## HoWO4Cl in #12, evaluated at temperature T = 300 K
ML-r2SCAN results
frequency below which heat is carried (50%): 40.4 cm-1

## K2Zn2Be2Ge3O11 in #74, evaluated at temperature T = 300 K
ML-r2SCAN results
frequency below which heat is carried (50%): 49.3 cm-1

## Al3Ga2N5 in #186, evaluated at temperature T = 300 K
ML-r2SCAN results
frequency below which heat is carried (50%): 119 cm-1

## Gd3MgAlS7 in #173, evaluated at temperature T = 300 K
ML-r2SCAN results
frequency below which heat is carried (50%): 36.1 cm-1